Q: What does ML-r2SCAN+rVV10 give for zirconium hafnium silicon oxynitride glass (Zr0.64Hf0.2Si0.16O0.8N0.8) (remark: a learned potential made the glass)?
A: The tensile modulus is 151 GPa.

Task: estimate the ML-DFT (r2SCAN) result for Si0.4Y0.38Ta0.22Ox glass (remark: a learned potential made the glass).
Answer: formation energy per atom -3.26 eV/atom

Q: What does ML-RPBE give for the (104) surface of Sc4PdIn3 in P4/mmm?
A: The E_ad of H using RPBE is -0.81 eV.

Q: What does ML-DFT (r2SCAN) give for the (116) Cu7ZnAl2 surface in I4/mmm?
A: The WF is 4.64 eV.

Q: What does an ML model of the study of a defect (r2SCAN, against HSE06's band edges, with one trapped carrier's self-interaction removed) give for Mg on Zn's site in ZnAlAsS in Pmn21 (remark: further charges may be stable)?
A: The defect formation energy for a midgap Fermi level, minimized over the allowed atomic chemical potentials is 0.31 eV.

Q: What does ML-r2SCAN+rVV10 give for amorphous Ni80Na20 oxynitride with 22% N (remark: a learned potential made the glass)?
A: The density is 5.04 g cm⁻³.

Task: estimate the ML-DFT (r2SCAN) result for non-crystalline Fe0.74B0.15C0.11 (remark: a learned potential made the glass).
Answer: density 7.26 g cm⁻³

Task: estimate the ML-hybrid DFT (HSE06) result for the (201) surface of Rb2Cd2O3 in C2/m (from the bulk band edges).
Answer: ionisation energy 3.92 eV

Task: estimate the ML-r2SCAN+rVV10 with HSE06 band edges result for a rhombohedral Sr3P2O8(0001)/cubic GaAs(111)B stack.
Answer: valence band offset ΔE_v (positive if lower in GaAs) -3.23 eV

Task: estimate the ML-G0W0 with spin-orbit coupling result for K2Rb3MnNb2S7 in P1.
Answer: estimated E_g 1.74 eV

Q: What does ML-r2SCAN+rVV10 with HSE06 band edges give for the Cd(10-10)/monolayer BiOCl junction (remark: this method failed a lab check)?
A: The Schottky barrier height for electrons is -0.29 eV.

Q: What does ML-DFT (r2SCAN) give for P0.68B0.28Nb0.04 glass (remark: a learned potential made the glass; the modulus is about 15% above a fully relaxed glass's)?
A: The tensile modulus is 89 GPa.

Q: What does ML-DFT (r2SCAN) give for Au3Zn on AlP(110)?
A: The interfacial energy per unit area (γ_int) is 0.69 J m⁻².

Task: estimate the ML-RPBE result for the (001) ordered Hf0.5Zr0.5CrAgSn surface in I4/mmm.
Answer: E_ad of O using RPBE -0.13 eV

Q: What does ML-r2SCAN+rVV10 give for a dilute Mg solute in Sb in R-3m?
A: The enthalpy of dissolution of the solute from its elemental form is 0.00 eV.

Task: estimate the ML-DFT (r2SCAN) result for the (100) RaBiO2Br surface in Cmcm.
Answer: surface energy σ 0.41 J m⁻²